I4/mcm Mo5Ge3(101) on P6/mmm BaAg5(0001) by ML-r2SCAN+rVV10 => interfacial contact potential 0.5 eV
PaRb5Se5 in P4_2mc, No. 105 by ML-r2SCAN+rVV10 => cohesion energy 3.7 eV atom⁻¹
AsZrNbO6 in P42nm by ML-r2SCAN+U and HSE06 => highest longitudinal piezoelectric coefficient g 34 mV m/N
Ru3Ta2La in Cmce, No. 64 by ML-DFT-r2SCAN (remark: probably metallic, and in good metals electrons carry most of the heat) => lower limit of lattice thermal conductivity 0.70 W m⁻¹ K⁻¹
Ni2Ti4P3 in Amm2, No. 38 by ML-r2SCAN+rVV10 => transport spin polarization 3 %
BeB12H12 in I4/mcm by ML-DFT-r2SCAN => electron effective mass along [001] 1.5 m₀
RuMnTiSi in F-43m, No. 216 by ML-DFT-r2SCAN => electronic density of states at the Fermi level N(E_F) 0.48 per eV per atom
IrRhSc in Imma, No. 74 by ML-DFT-r2SCAN => absorptive part of the interband relative permittivity at 0.5 eV 78
Pd3SnCr8Nb21S24 in Pm, No. 6 by ML-DFT-r2SCAN => cohesion energy 5.3 eV atom⁻¹
Bi2SrNa4 in R-3m, No. 166 by ML-DFT-HSE06 => estimated lowest direct bandgap including spin-orbit interaction 0.1 eV
MoMn2Se4 in P1, No. 1 by ML-DFT-r2SCAN => volume scaling exponent of the magnetic moment 0.5
MoSc2Zr3C5 in Pbam, No. 55 by ML-DFT-r2SCAN => ratio of bulk modulus to shear modulus 1.4